Machine-learning estimates, not calculations

Q: What does ML-r2SCAN+rVV10 give for niobium phosphide (001) on top of potassium auride oxide (110) (remark: this method failed a lab check: work of separation)?
A: The interfacial work of separation is 1.56 J m-2.

Task: estimate the ML-r2SCAN+rVV10 result for Fm-3m K2PtCl6(110) on Fm-3m SrF2(110).
Answer: interfacial work of separation 0.19 J m-2

Q: What does ML-r2SCAN+rVV10 give for P6/mmm ThNi2(0001) on P63/m Ti3Se4(11-20)?
A: The interfacial work of separation is 2.01 J m-2.

Q: What does ML-r2SCAN+rVV10 give for iron platinum (101) on top of Pd3B (010)?
A: The interfacial work of separation is 2.8 J m-2.

Q: What does ML-r2SCAN+rVV10 give for Nb3Al2C (100) on top of magnesium ditelluride (100) (remark: this method failed a lab check: work of separation)?
A: The interfacial work of separation is 1.97 J m-2.

Q: What does ML-r2SCAN+rVV10 give for Cu2ZnSiTe4 (110) on top of RbNdS2 (10-14)?
A: The interfacial work of separation is 0.46 J m-2.

Task: estimate the ML-r2SCAN+rVV10 result for boron phosphide (111)B on top of ilmenite-type calcium stannate (0001).
Answer: interfacial work of separation 0.88 J m-2

Q: What does ML-r2SCAN+rVV10 give for SrGa4 (103) on top of TaNi3 (001)?
A: The interfacial work of separation is 2.93 J m-2.

Q: What does ML-r2SCAN+rVV10 give for I4/mmm In(001) on Fm-3m PtSn2(111)?
A: The interfacial work of separation is 1.05 J m-2.

Q: What does ML-r2SCAN+rVV10 give for P63/mmc AlTi4N3(0001) on Fm-3m Ag(111)?
A: The interfacial work of separation is 3.62 J m-2.

Q: What does ML-r2SCAN+rVV10 give for barium hexafluorostannate (10-10) on top of cesium hexachloroplumbate(IV) (100)?
A: The interfacial work of separation is 0.36 J m-2.

Task: estimate the ML-r2SCAN+rVV10 result for P4/mmm NbIr(101) on I41/amd ZrSiO4(110) (remark: this method failed a lab check: work of separation).
Answer: interfacial work of separation 1.78 J m-2